Estimated by a model fitted to DFT

Calculations on Pa-3 PdAs2(110) on P63/mmc C(0001) with estimated r2SCAN+rVV10 yield a work of separation per unit area of 0.31 J/m^2.

Calculations on orthorhombic BaAg2(011) on hexagonal Ru(0001) with estimated r2SCAN+rVV10 yield a work of separation per unit area of 2.21 J/m^2.

Calculations on rhombohedral Ge4As2Te7(0001) on cubic RbH(100) with estimated r2SCAN+rVV10 yield a work of separation per unit area of 0.24 J/m^2.

Calculations on β-Mo2N(001) on trigonal CdAs2O6(10-12) with estimated r2SCAN+rVV10 (remark: this method failed a lab check: work of separation) yield a work of separation per unit area of 2.25 J/m^2.